In place of calculations or measurements, all entries below give a machine-learned model's estimate of what the named method would yield. Some random noise has been added.

Property: solute segregation energy (energy with the dopant at its preferred interface site less that with it in the semiconductor); system: the Mg_Si substitutional defect placed at the WC (WC type)-on-Si (111) interface (remark: an idealized interface); ML-estimated DFT-r2SCAN value: -3.47 eV.
ML-estimated DFT-r2SCAN relaxed work of separation (impurity left on the energetically preferred surface) for Au (111) deposited over Mn at 0.86 monolayer coverage on Ti-terminated TiB2 (0001) (remark: not checked against measurements): 3.4 J m-2.
Method: ML-estimated DFT-r2SCAN; property: film-substrate work of separation (including relaxation, with the impurity remaining on the surface where it is more stable); structure: the Sc (0001)/Ta-terminated Ta2B (001) junction incorporating Cl impurities at 4.5e14 cm⁻² (remark: not checked against measurements); value: about 1.3 J m-2.
Estimated stepwise interstitial binding energy for the Fe_i defect held at a vacancy decorated with two Se on adjacent substitutional sites in diamond cubic Si (No. 227) (remark: all defects neutral) (ML-estimated DFT-HSE06): about 2.5 eV.
For an antimony substitutional next to a palladium interstitial defect in diamond-cubic germanium (Fd-3m, #227), the ML-estimated DFT-HSE06 binding energy (positive if they attract) (between neutral defects) is -0.1 eV.
When a single Bi atom replacing Si at an interface site in the ScPt3/Si (111) stack (remark: an idealized interface) is treated with ML-estimated DFT-r2SCAN, the segregation energy per atom (most stable interface position minus a position inside the semiconductor) is -0.99 eV.
[ML-estimated DFT-r2SCAN] The relaxed work of separation for the Pd (001)/TiN (001) stack with Ti impurities at 8.4e14 cm⁻² between the layers (remark: not checked against measurements) is 2.5 J m-2.
We report the ML-estimated r²SCAN+rVV10 relaxed separation work for an overlayer of Tl (0001) on β-gallia-structured Ga2O3 (100) with 8.5 atoms of Mg per square nanometre at the buried interface (remark: this method failed a lab check: a work of adhesion's change between two substrates) as 1.1 J m-2.
The ML-estimated DFT-HSE06 data give the pairing energy (positive means attraction) for neutral pair from neutral constituents for a H–O defect pair (H(S)–Oᵢ) in cubic ZnS as 3.60 eV.
For a complex of interstitial Ta and substitutional Zn in α-Ge, the ML-estimated DFT-HSE06 binding energy (positive if they attract) (between neutral defects) is 1.8 eV.
ML-estimated DFT-HSE06 association energy (positive if bound) for neutral defects for a pair made of a Ni interstitial defect and a N substitutional on O in wurtzite beryllium oxide: 7.00 eV.
In the ML-estimated DFT-HSE06 description of the defect in Si made by adding Ru at an interstitial site to a vacant site bordered by four Al in substitutional positions, the capture energy (drop in energy on adding one neutral interstitial to the neutral cluster) is 2.2 eV.
In the ML-estimated DFT-r2SCAN description of a single Fe interstitial at the interface that Ge (100) forms with ScSi (remark: an idealized interface), the segregation energy (energy change on moving the dopant from inside the semiconductor to its most stable interface site) is -2.71 eV.
Within the ML-estimated DFT-HSE06 approximation, the incremental interstitial binding energy for one B atom in an interstitial position bound to a complex of one vacancy and two Sn on adjoining lattice sites in Si-I (remark: all defects neutral) takes the value 6.1 eV.
At the ML-estimated DFT-r2SCAN level, the work of separation after relaxation for the Rh (111)/TiN (001) boundary decorated with 5.6e14 atoms/cm² of N (remark: not checked against measurements) is 1.2 J m-2.
The value we adopt for the ML-estimated DFT-HSE06 complex binding energy for neutral defects (positive means attraction) of a defect pair of an oxygen substitutional and the vanadium interstitial in diamond-cubic Ge is 2.9 eV.
